ML estimates for materials that may not exist (not simulated directly)

We ran ML-r2SCAN+rVV10 on Y<sub>2</sub>AsTeCl (P-4) and found that its bulk modulus B<sub>0</sub> is 58 GPa.
When amorphous Zr59Al41 oxynitride with 14% N is calculated with ML-r2SCAN with HSE06's shift (remark: a learned potential made the glass; this method failed a lab check), the predicted optical gap E<sub>opt</sub> from Tauc extrapolation is 4.11 eV.
We ran ML-DFT (r2SCAN) on Li3ScAt6 (C2/m) (temperature: 300) and found that its directionally averaged lattice thermal conductivity κ<sub>l</sub> at 300 K for a monoisotopic composition (Peierls–Boltzmann equation, r2SCAN) is 0.47 W m⁻¹ K⁻¹.
When ordered Ca<sub>2</sub>SnTe<sub>1.5</sub>S<sub>1.5</sub> (P-3) is calculated with ML-r2SCAN+rVV10, the average electron effective mass is 0.35 m₀.
We ran ML-r2SCAN+rVV10 on 82.5SiO<sub>2</sub>-14.4CaO-3.1Al<sub>2</sub>O<sub>3</sub> glass (mol%) (remark: a learned potential made the glass) and found that its energy of formation is -3.05 eV atom⁻¹.
When PtSb<sub>2</sub>I<sub>2</sub> (R-3m) is calculated with ML-vdW-DF-cx, the predicted VBM–CBM gap is 0.10 eV.
When Cu3Ni2TaO6 (C2/m) is calculated with ML-r2SCAN+U (remark: without LO-TO splitting), the highest optical phonon frequency at Γ is 780 1/cm.
We ran ML-DFT (r2SCAN) on crystalline Sc<sub>3</sub>Hf on top of HfSiO<sub>4</sub>, interfacial oxygen 7 nm⁻² (remark: a learned potential made the glass; this method failed a lab check) and found that its effective workfunction Φ<sub>eff</sub> is 3.63 eV.
When the (0 4 1) surface of BaAlBO<sub>3</sub>F<sub>2</sub> (Cmmm) (from the bulk band edges) is calculated with ML-DFT (r2SCAN), the valence band maximum below the vacuum level is 7.32 eV.
We ran ML-r2SCAN with HSE06 band edges on a fluorine interstitial in NbLiF<sub>6</sub> (R-3) (in the growth that favours it most) (remark: further charges may be stable) and found that its formation energy ΔE<sub>f</sub> with the Fermi level at the center of the bandgap is 1.43 eV.
We ran ML-DFT (r2SCAN) on a single indium impurity atom in Ga (P6<sub>3</sub>/mmc) and found that its heat of solution with respect to the pure elemental solute is 0.51 eV.
We ran ML-hybrid DFT (HSE06) on Al on Ge's site in Ge2TeSe (Pm) (remark: further charges may be stable) and found that its acceptor ionization energy (−/0) is 0.04 eV.
We ran ML-DFT (r2SCAN) on TaCu<sub>2</sub>KSe<sub>4</sub> (Ama2) and found that its ε<sub>∞</sub> (r2SCAN) is 5.50.
We ran ML-r2SCAN+rVV10 with HSE06 band edges on a film of Pt<sub>2</sub>B (0001) on ZnSe (110) (remark: this method failed a lab check) and found that its n-type SBH is 0.88 eV.
When the (0 1 0) surface of Be<sub>4</sub>Zn<sub>5</sub>Rh<sub>8</sub> (Cmmm) is calculated with ML-DFT (r2SCAN), the DFT-r2SCAN CO adsorption energy is -2.26 eV.
We ran ML-r2SCAN with HSE06 band edges on LaPd3 on ZnO(10-10) (remark: this method failed a lab check) and found that its n-type SBH is -0.31 eV.